{"compound": "hexagonal K5CuS2", "space_group": "#194", "method": "ML-HSE06", "predicted Eg (direct) [eV]": 1.95}
{"compound": "Ba3CaP2Br2", "space_group": "Cm", "method": "ML-r²SCAN+rVV10", "predicted Eg (direct) [eV]": 1.54}
{"compound": "TlCd2InO4", "space_group": "I222", "method": "ML-HSE06", "predicted Eg (direct) [eV]": 2.44}
{"compound": "orthorhombic CaCoRhO4", "space_group": "#74", "method": "ML-HSE06", "predicted Eg (direct) [eV]": 2.54}
{"compound": "tetragonal KRb4NaY2F12", "space_group": "#81", "method": "ML-HSE06", "predicted Eg (direct) [eV]": 8.59}
{"compound": "monoclinic Mg10Zr3O16", "space_group": "#12", "method": "ML-r²SCAN+U", "predicted Eg (direct) [eV]": 4.63}
{"compound": "KAgHgGeS4", "space_group": "P-1", "method": "ML-r²SCAN+rVV10", "predicted Eg (direct) [eV]": 1.54}
{"compound": "monoclinic Pb3S2Br2", "space_group": "#12", "method": "ML-HSE06", "predicted Eg (direct) [eV]": 2.27}
{"compound": "rhombohedral Cs2NaNi3RhTe6", "space_group": "#166", "method": "ML-HSE06", "predicted Eg (direct) [eV]": 1.38}
{"compound": "Te2ICl", "space_group": "C2/m", "method": "ML-HSE06", "predicted Eg (direct) [eV]": 1.45}
{"compound": "trigonal RbKZn2AsP", "space_group": "#156", "method": "ML-HSE06", "predicted Eg (direct) [eV]": 1.31}
{"compound": "IPO4", "space_group": "Cmcm", "method": "ML-r²SCAN+U+rVV10", "predicted Eg (direct) [eV]": 2.85}
{"compound": "triclinic La4(Te4O10)(SO4)4", "space_group": "#2", "method": "ML-r2SCAN", "predicted Eg (direct) [eV]": 4.39}
{"compound": "trigonal SrLa4Sn3O13", "space_group": "#147", "method": "ML-HSE06", "predicted Eg (direct) [eV]": 4.94}
{"compound": "Ag3GaZnBeSi2Se7S", "space_group": "P1", "method": "ML-r²SCANh", "predicted Eg (direct) [eV]": 2.46}
{"compound": "tetragonal CsSbCl4", "space_group": "#130", "method": "ML-r²SCAN+D4", "predicted Eg (direct) [eV]": 2.97}